{"compound": "cubic BaO (100) with a C49 ZrSi2 (010) overlayer", "method": "ML-r2SCAN+rVV10", "remark": "this method failed a lab check", "separation work [J m⁻²]": 1.42}
{"compound": "monoclinic NaCaGa4N4", "space_group": "#10", "method": "ML-r2SCAN+rVV10", "compression modulus [GPa]": 118}
{"compound": "orthorhombic Ba6Sb2N", "space_group": "#64", "system": "neutral vacancy on the nitrogen sublattice, N-rich chemical potentials", "method": "ML-r2SCAN meta-GGA", "formation energy E_f [eV]": 2.10}
{"compound": "monoclinic CsGa3S5", "space_group": "#14", "method": "ML-r2SCAN+rVV10", "estimated E_g [eV]": 3.25}